Values estimated by a neural network (not first-principles results):

compound & theory & remark & ε$_s$ \\
\hline
amorphous Al72Ba28 oxynitride with 24% N & ML-r2SCAN & a learned potential made the glass & 11.3 \\